These calculated values have been blurred a little, so none is exact

[approximate hybrid DFT (HSE06)] cubic scandia in No. 206, Si-N pair (SiSc–NO): binding energy Eb for N_O⁻¹ + Si_Sc⁻¹ -> (N_O-Si_Sc)⁻² (isolated defects minus complex) = 0.6 eV
[approximate hybrid DFT (HSE06)] Si2N2O in Cmc21, B on Si's site next to interstitial H: binding energy Eb for B_Si⁰ + Hᵢ⁺¹ -> (B_Si-Hᵢ)⁺¹ (isolated defects minus complex) = 0.78 eV
[approximate DFT (r2SCAN)] LiTaO3 in R3c, F migration by the interstitial mechanism, rhombohedral, charge +1 (remark: The r2SCAN search in 80 sites also met a path whose top is at only about 2.2 eV; At the highest saddle the closed shell isn't the lowest electronic state): 3D migration energy barrier Em = 2.74 eV
[approximate hybrid DFT (HSE06)] bulk 2H-molybdenum disulphide in No. 194, Nᵢ diffusion, singly negative: migration barrier within the (0 0 1) plane = 2.12 eV
[approximate DFT (r2SCAN)] tetragonal STO in No. 140, Pᵢ diffusion, net charge +5: 3D migration energy barrier Em = 2.88 eV
[approximate hybrid DFT (HSE06)] h-BN in P63/mmc, Mg on B's site next to a vacancy of B (remark: Mg_B–v_B(-1) has rearranged away from the named sites; Mg_B–v_B(-2) may not be converged; Mg_B–v_B can rearrange into a lower defect): double acceptor level (-1/-2) above Ev = 3.18 eV
[approximate hybrid DFT (HSE06)] monoclinic HfO2 in P21/c, Ti on Hf's site next to interstitial N (remark: Ti_Hf–N_i(+5) may not be converged; Ti_Hf–N_i can rearrange into a lower defect): transition level (+5/+3) above Ev = 0.23 eV
[approximate hybrid DFT (HSE06)] C (carbon) in No. 227, S-P pair (SC–PC): double acceptor level (-1/-2) below Ec = -0.04 eV
[approximate hybrid DFT (HSE06)] wurtzite AlN in P63mc, Mg on Al's site next to a vacancy of Al (remark: Mg_Al–v_Al can rearrange into a lower defect; v_Al can rearrange into a lower defect): binding energy Eb for Mg_Al⁻¹ + V_Al⁻² -> (Mg_Al-V_Al)⁻³ (isolated defects minus complex) = -0.36 eV
[approximate hybrid DFT (HSE06)] rhombohedral LaAlO3 in R-3c, Ca on La's site next to a vacancy of Al: binding energy Eb for Ca_La⁻¹ + V_Al⁻³ -> (Ca_La-V_Al)⁻⁴ (isolated defects minus complex) = -0.34 eV
[approximate hybrid DFT (HSE06)] zinc blende boron arsenide, H-Si pair (Hᵢ–Si_As): binding energy Eb for EF at midgap (isolated defects minus complex) = 1.38 eV
[approximate hybrid DFT (HSE06)] hexagonal lanthana, Y-N pair (YLa–NO): binding energy Eb for N_O⁻¹ + Y_La⁰ -> (N_O-Y_La)⁻¹ (isolated defects minus complex) = -0.07 eV
[approximate DFT (r2SCAN)] orthorhombic yttrium trifluoride in No. 62, Crᵢ diffusion, triply positive, unpaired electrons: 3 (remark: The lowest form's or the saddle's largest moves, in the smaller cell and then in HSE06, add up to over 0.8 Å, so HSE06's value is less sure): migration energy barrier along the [0 1 0] direction = 2.91 eV
[approximate hybrid DFT (HSE06)] 4H-silicon carbide in No. 186, Hfᵢ diffusion, net charge +4: migration barrier within the (0 0 1) plane = 2.53 eV
[approximate hybrid DFT (HSE06)] InGaZnO₄ (IGZO) in No. 10, F-Si pair (Fᵢ–Si_Ga), atomically ordered alloy (remark: Si_Ga–F_i(+2) can rearrange into a lower defect; Si_Ga–F_i can rearrange into a lower defect; the host may rearrange around Si_Ga–F_i(+2); F_i(+1) can rearrange into a lower defect; F_i can rearrange into a lower defect): binding energy Eb for Si_Ga⁺¹ + Fᵢ⁺¹ -> (Si_Ga-Fᵢ)⁺² (isolated defects minus complex) = -0.07 eV
[approximate DFT (r2SCAN)] AlAs in F-43m, Hf migration by the vacancy mechanism, zinc-blende, on Al's site, paired with a vacancy of Al, charge -2: 3D migration energy barrier Em = 1.8 eV
[approximate hybrid DFT (HSE06)] monoclinic zirconium dioxide, N-F pair (NO–FO): binding energy Eb for F_O⁺¹ + N_O⁺² -> (F_O-N_O)⁺³ (isolated defects minus complex) = -0.33 eV
[approximate hybrid DFT (HSE06)] α-quartz GeO2 in P3121, N on O's site next to a vacancy of O (remark: N_O–v_O(0) has rearranged away from the named sites): binding energy Eb for neutral defects (isolated defects minus complex) = 1.24 eV
[approximate hybrid DFT (HSE06)] anatase TiO2 in I41/amd, N on O's site next to Y on Ti's site (remark: N_O–Y_Ti(+6) may not be converged; the host may rearrange around N_O–Y_Ti(+6); the host may rearrange around N_O(+7); N_O(+7) may not be converged): binding energy Eb for N_O⁺⁷ + Y_Ti⁻¹ -> (N_O-Y_Ti)⁺⁶ (isolated defects minus complex) = 0.15 eV
[approximate hybrid DFT (HSE06)] wurtzite zinc(II) oxide in No. 186, vacancy-Cl pair (VZn–ClO): binding energy Eb for Cl_O⁺¹ + V_Zn⁻¹ -> (Cl_O-V_Zn)⁰ (isolated defects minus complex) = 2.03 eV
[approximate hybrid DFT (HSE06)] monoclinic gallium(III) oxide, N-Be pair (NO–BeGa): binding energy Eb for EF at midgap (isolated defects minus complex) = 0.12 eV
[approximate hybrid DFT (HSE06)] zinc blende cadmium telluride, vacancy-Ga pair (VTe–GaCd): transition level (+3/+1) below Ec = 1.29 eV
[approximate hybrid DFT (HSE06)] sapphire (aluminum oxide), H-Si pair (Hᵢ–Si_Al) (remark: Si_Al–H_i(-2) has rearranged away from the named sites): binding energy Eb for Si_Al⁻¹ + Hᵢ⁻¹ -> (Si_Al-Hᵢ)⁻² (isolated defects minus complex) = 2.06 eV
[approximate hybrid DFT (HSE06)] diamond-cubic germanium in No. 227, Sn-Al pair (SnGe–AlGe): binding energy Eb for Al_Ge⁻¹ + Sn_Ge⁰ -> (Al_Ge-Sn_Ge)⁻¹ (isolated defects minus complex) = 0.07 eV
[approximate hybrid DFT (HSE06)] diamond cubic silicon in No. 227, Cu-Sn pair (Cuᵢ–Sn_Si): binding energy Eb for EF at midgap (isolated defects minus complex) = -0.02 eV
[approximate hybrid DFT (HSE06)] 2H-tungsten disulphide, H-vacancy pair (Hᵢ–V_S): binding energy Eb for V_S⁰ + Hᵢ⁺¹ -> (V_S-Hᵢ)⁺¹ (isolated defects minus complex) = 1.58 eV
[approximate DFT (r2SCAN)] rock salt titanium monocarbide in No. 225, diffusion of Ti-site Ru via Ti vacancies (remark: The search reached its limit of time before it had tried every likely hop, so a lower path is likelier than usual; The C atoms round a vacancy of Ti can bond to each other in many ways, of which a search meets only some): 3D migration energy barrier Em = 5.33 eV
[approximate hybrid DFT (HSE06)] β-silicon nitride in No. 176, vacancy-O pair (VSi–ON) (remark: the host may rearrange around O_N–v_Si(+1); the host may rearrange around O_N–v_Si(0); O_N–v_Si can rearrange into a lower defect): donor level (+1/0) below Ec = 5.96 eV
[approximate hybrid DFT (HSE06)] HfZrO4 in Pc, Si on Hf's site next to a vacancy of Zr, an ordered alloy (remark: Si_Hf–v_Zr(-4) may not be converged; Si_Hf–v_Zr can rearrange into a lower defect; v_Zr can rearrange into a lower defect): binding energy Eb for Si_Hf⁰ + V_Zr⁻⁴ -> (Si_Hf-V_Zr)⁻⁴ (isolated defects minus complex) = 2.1 eV
[approximate hybrid DFT (HSE06)] bixbyite indium(III) oxide, H-Mo pair (Hᵢ–Mo_In): binding energy Eb for Mo_In⁺² + Hᵢ⁺¹ -> (Mo_In-Hᵢ)⁺³ (isolated defects minus complex) = -0.49 eV
[approximate hybrid DFT (HSE06)] quartz (silicon dioxide) in No. 154, Cu-N pair (Cuᵢ–N_O): binding energy Eb for N_O⁰ + Cuᵢ⁺¹ -> (N_O-Cuᵢ)⁺¹ (isolated defects minus complex) = 1.15 eV
[approximate hybrid DFT (HSE06)] zinc blende indium(III) phosphide in No. 216, P-N pair (PIn–NP): binding energy Eb for N_P⁰ + P_In⁺² -> (N_P-P_In)⁺² (isolated defects minus complex) = -0.48 eV